# Neural-network predictions for materials that may not exist

ML-DFT (r2SCAN) run on PtHfMg(104) surface (P4/nmm) finished: WF = 3.95 eV
ML-r2SCAN+rVV10 run on TiN(001) on a Li-terminated LiAlO2(101) substrate (remark: this method failed a lab check) finished: reversible work per unit area to separate the interface into two free surfaces = 1.07 J/m2
ML-DFT (r2SCAN) run on Zn3Ag(10-10) surface (P6_3/mmc) finished: WF = 4.37 eV
ML-r2SCAN+rVV10 run on Ca(111) on a LiTaO3(10−10) substrate (remark: this method failed a lab check) finished: reversible work per unit area to separate the interface into two free surfaces = 1.58 J/m2
ML-hybrid DFT (HSE06) run on Fe(VO3)2 (P21/m), (001) surface, from the bulk band edges finished: ionization energy = 6.77 eV
ML-r2SCANh run on SrLiNd2B9O18 (Cm) (remark: without LO-TO splitting) finished: highest Γ-point phonon frequency = 1500 cm^-1
ML-r2SCAN with HSE06 band edges run on ZrAg–GaAs(110) interface (remark: this method failed a lab check) finished: n-type Schottky barrier = 0.53 eV
ML-r2SCAN+rVV10 run on cubic KHgF3(110) deposited on rhombohedral RbDyS2(10-11) (remark: this method failed a lab check) finished: work per unit area to separate the interface into two free surfaces = 1.18 J/m2